formula & space group & functional & result \\
\hline
EuO8V2Y & P1 & ML-r²SCAN & saturation magnetization 0.447 T \\
tetragonal SnO2(100)/cubic TiN(100) interface & - & ML-r2SCAN+rVV10 & shortest nearest-neighbor distance across the interface 1.87 Å \\